Estimates, from a fitted model

ML-estimated Debye temperature Θ_D [kelvin]
Ti0.204Yb0.816Se2 (P-3m1, No. 164): 210
CsMnRhO4: 260
CaCo5As3: 370
CrIO (Pmmn, No. 59): 240
TaVO2: 450
La5Fe2B6: 330
Sr0.8Ca0.2Fe4As12: 390
SrMn4Fe4Ge4: 360
PdPb3: 130
Zn2P3H4BrO10: 370
LuP0.68Si2.38Ge0.75: 400
Li0.3TaS1.2Pd0.8: 230
CoSi3W: 530
Ba2BeAs2: 220
TbSi4Ru9: 400
Pt4.62Rh1.38: 270
Ag3Cu2SbO6 (C2/m, No. 12): 260
Zr5Ge2.32Ru0.68: 310
Nd0.81La0.19FeAs2: 300
EuRu2Sb2: 210
ErPd0.8Cu0.2Sb: 260
MoCoGa: 390
CeAl5Au3 (Pnma, No. 62): 290
Cs2TbBr5: 120
TaO1.02Te0.98: 190
Sr2CuTe0.91W0.09O6 (I4/m, No. 87): 390
IrPd: 360
PPd18RuTa2: 270
LaGaAsO0.95F0.05 (P4/nmm, No. 129): 290
Sn2As2Au: 190
HfRh2Si: 310
CdPPd: 230